Neural-network predictions for possibly hypothetical materials (not calculations):

formula; space group; functional; bulk modulus −V(∂P/∂V) [GPa]
monoclinic SrHf(VO4)2; C2/m, monoclinic; ML-r2SCAN; 52
orthorhombic PdRhO3; Cmmm, orthorhombic; ML-r2SCAN; 209
cubic NbNi4Sn; F-43m, cubic; ML-r2SCAN; 201
monoclinic Y6As5Te; C2/m, monoclinic; ML-r2SCAN+rVV10; 81
Y3Sr2; Cmcm; ML-r2SCAN; 21
tetragonal BeHfMoPd; P4mm, tetragonal; ML-r2SCAN; 174
Nb6AuRu; Pm-3; ML-r2SCAN; 209
orthorhombic Ca2ZnSb2; Ibam, orthorhombic; ML-r2SCAN+rVV10; 45
orthorhombic WNi2Pt; Pnma, orthorhombic; ML-r2SCAN; 282
monoclinic La2ZnVO6; P21/c, monoclinic; ML-r2SCAN+U; 164
orthorhombic Sc2ZrNiCu2Al3; Amm2, orthorhombic; ML-r2SCAN; 118
monoclinic Ba6S5F; C2/m, monoclinic; ML-r2SCAN+rVV10; 47